Surrogate-model predictions

| compound | space group | system | functional | remark | result |
|---|---|---|---|---|---|
| baddeleyite-type HfO2 | - | As incorporated on the Hf sublattice neighboring an interstitial F atom | estimated DFT-HSE06 | shallow levels aren't counted | donor level (1+/0) above E_v 0.96 eV |
| cubic Sc2O3 | Ia-3 | La on Sc's site next to Zr on Sc's site | ML-predicted DFT-HSE06 | - | binding energy for neutral defects (positive = bound) 0.16 eV |
| α-quartz SiO2 | P3_221 | Ba incorporated on the Si sublattice neighboring a vacancy on the O sublattice | ML-estimated DFT-HSE06 | shallow levels aren't counted | acceptor ionization energy (0/1-) 4.86 eV |
| zinc-blende SiC | - | Ga incorporated on the C sublattice neighboring Ge incorporated on the Si sublattice | estimated DFT-HSE06 | - | binding energy for (Ga(C)-Ge(Si))^{0} formed from Ga(C)^{0} + Ge(Si)^{0} (positive = bound) 0.06 eV |
| monoclinic ZrO2 | P21/c | In on Zr's site next to Te on O's site | ML-estimated DFT-HSE06 | - | binding energy for neutral defects (positive = bound) 2.04 eV |
| ordered Hf0.5Zr0.5O2 | Pc | P incorporated on the O sublattice neighboring Sb incorporated on the Zr sublattice, chemically ordered alloy | ML-estimated DFT-HSE06 | shallow levels aren't counted | transition level (2+/0) above E_v 2.35 eV |
| β-Si3N4 | - | Be incorporated on the Si sublattice neighboring Ge incorporated on the Si sublattice | ML-estimated DFT-HSE06 | - | binding energy for (Be(Si)-Ge(Si))^{2-} formed from Be(Si)^{2-} + Ge(Si)^{0} (positive = bound) 0.02 eV |
| diamond cubic Si | Fd-3m | O on Si's site next to interstitial O | estimated DFT-HSE06 | shallow levels aren't counted | donor level (1+/0) above E_v 0.39 eV |